{"compound": "IrMoVSi", "space_group": "F-43m", "method": "ML-r²SCAN", "real part of the dielectric function at 633 nm": 22.6}
{"compound": "In2LiGeAs", "space_group": "R3m", "method": "ML-r2SCAN+rVV10", "real part of the dielectric function at 633 nm": 16.0}
{"compound": "Zn4Pt3BiSr2", "space_group": "P-4m2", "method": "ML-r²SCAN", "real part of the dielectric function at 633 nm": -6.6}
{"compound": "Hf6RhTe2", "space_group": "P-62m", "method": "ML-r²SCAN", "real part of the dielectric function at 633 nm": -0.3}
{"compound": "In12ZnAl2Mg", "space_group": "Pmn21", "method": "ML-r²SCAN", "real part of the dielectric function at 633 nm": -42.6}
{"compound": "Au4SrGe2", "space_group": "C2/m", "method": "ML-r²SCAN", "real part of the dielectric function at 633 nm": -0.8}
{"compound": "V3Co2Ru6Zn", "space_group": "Cmcm", "method": "ML-r²SCAN", "real part of the dielectric function at 633 nm": 2.6}
{"compound": "TiBaGe2O4", "space_group": "P4/mbm", "method": "ML-r²SCAN", "real part of the dielectric function at 633 nm": 3.1}
{"compound": "Zn4MgAs3", "space_group": "P4/mmm", "method": "ML-r²SCAN", "real part of the dielectric function at 633 nm": 16.1}
{"compound": "Rh3PtZn4", "space_group": "R-3m", "method": "ML-r²SCAN", "real part of the dielectric function at 633 nm": -1.2}
{"compound": "Y2AlZn2Cu2Pt3", "space_group": "P-4m2", "method": "ML-r²SCAN", "real part of the dielectric function at 633 nm": -11.2}
{"compound": "NbRu3In2C2", "space_group": "P3m1", "method": "ML-r²SCAN", "real part of the dielectric function at 633 nm": 7.8}
{"compound": "SrAu8Cu4", "space_group": "I4/mmm", "method": "ML-r²SCAN", "real part of the dielectric function at 633 nm": -12.3}
{"compound": "Mg8Zr3Fe9Ni3Pt", "space_group": "Cmmm", "method": "ML-r²SCAN", "real part of the dielectric function at 633 nm": -3.7}
{"compound": "Fe2Sb", "space_group": "P4/nmm", "method": "ML-r²SCAN", "real part of the dielectric function at 633 nm": -1.1}
{"compound": "In2PtRh3", "space_group": "Pmc21", "method": "ML-r²SCAN", "real part of the dielectric function at 633 nm": -8.7}